Predictions of a model fitted to DFT for materials that may not exist (not calculations).

With ML-r2SCAN shifted to the HSE06 gap, we obtain for KSrInF₆ in Pna2₁ an Abbe coefficient of 91.